Estimated by a model fitted to DFT

[ML-predicted HSE06] monoclinic HfO2, Si_Hf substitution beside Mn on the Hf site: complex binding energy for total charge 0 = 0.43 eV
[ML-estimated HSE06] 4H-SiC, nearest-neighbor pair of a Ni_C substitution and a B atom occupying a C site (remark: shallow levels aren't counted): transition level for +2/+1 relative to the VBM = 0.13 eV